| formula | symmetry | case | method | remark | ionization energy [eV] |
|---|---|---|---|---|---|
| (11-21)-oriented MnI surface | P63mc | from the bulk band edges | ML-HSE06 | - | 6.29 |
| (11-20)-oriented ZnCoSnF6 surface | P312 | from the bulk band edges | ML-r2SCAN+U | - | 6.50 |
| (011)-oriented C12H26N2O10 surface | P-1 | from the bulk band edges | ML-HSE06 | - | 7.00 |
| (11-20)-oriented Sn3TiSiS7 surface | P63 | from the bulk band edges | ML-HSE06 | - | 5.35 |
| (0001)-oriented Li2CaSe2 surface | P-3m1 | from the bulk band edges | ML-HSE06 | - | 4.70 |
| BaCdSi2O6 | Cmcm | (001) surface, from the bulk band edges | ML-r²SCAN | - | 5.63 |
| Ca4GeS5 | I4 | (100) surface, from the bulk band edges | ML-HSE06 | - | 5.06 |
| Hf2Ti6Zn3CuO20 | Cm | (31-1) surface, from the bulk band edges | ML-HSE06 | - | 7.85 |
| (100)-oriented CaNiSiO4 surface | Pnma | from the bulk band edges | ML-r²SCAN | - | 4.56 |
| Ba9Na4Sr3Co4O24 | P63mc | (11-20) surface, from the bulk band edges | ML-r2SCAN+U | - | 3.44 |
| (100)-oriented Li3Ba2NbN4 surface | C2/c | from the bulk band edges | ML-HSE06 | - | 2.92 |
| (010)-oriented FeB2O4 surface | P21/m | from the bulk band edges | ML-HSE06 | - | 6.24 |
| (01-12)-oriented Be3Al3P5 surface | R-3c | from the bulk band edges | ML-HSE06 | - | 5.63 |
| AgCd2InSe4 | Pmn21 | (011) surface, from the bulk band edges | ML-r2SCAN+rVV10 | - | 5.77 |
| La2Ga4WN8 | P21 | (100) surface, from the bulk band edges | ML-HSE06 | - | 4.99 |
| SmAgSe2 | P-421m | (101) surface, from the bulk band edges | ML-r2SCAN+rVV10 | 4f levels left out | 5.43 |
| (41-50)-oriented Ca3MgZrO6 surface | P-6 | from the bulk band edges | ML-r²SCAN | - | 4.96 |
| C14H9NOS | P21 | (001) surface, from the bulk band edges | ML-r²SCAN | - | 5.36 |
| (0001)-oriented SiS2 surface | P-3m1 | from the bulk band edges | ML-r2SCAN+rVV10 | - | 6.77 |
| Lu2Co(SO4)2(PuO3)2 | P-1 | (02-1) surface, from the bulk band edges | ML-HSE06 | - | 7.13 |
| (001)-oriented Mg3Cu2O5 surface | Immm | from the bulk band edges | ML-r²SCAN | - | 4.09 |
| (010)-oriented Sr2AgF8 surface | C2/m | from the bulk band edges | ML-HSE06 | - | 9.07 |
| Ca3Y2Sb4 | Pc | (010) surface, from the bulk band edges | ML-HSE06 | - | 3.92 |
| (011)-oriented Sb2Te3 surface | P21/m | from the bulk band edges | ML-HSE06 | - | 4.73 |
| (010)-oriented Ho3GaS6 surface | Cmc21 | from the bulk band edges | ML-HSE06 | 4f levels left out | 7.57 |
| Ce4MoO10 | R-3m | (11-26) surface, from the bulk band edges | ML-HSE06 | - | 5.75 |
| (0001)-oriented Ca2H3I surface | P-3m1 | from the bulk band edges | ML-HSE06 | - | 5.16 |
| (212)-oriented Y4Mg2Ga2Tc2GeO17 surface | P-1 | from the bulk band edges | ML-HSE06 | - | 6.52 |
| (10-2)-oriented C13H11BrO2 surface | P21 | from the bulk band edges | ML-HSE06 | - | 6.02 |
| (11-20)-oriented GaNH2 surface | P3m1 | from the bulk band edges | ML-HSE06 | - | 6.50 |
| TlNbV2O8 | Pnma | (103) surface, from the bulk band edges | ML-r²SCAN | - | 8.06 |
| (110)-oriented SrH4As2O8 surface | Fmm2 | from the bulk band edges | ML-HSE06 | - | 8.73 |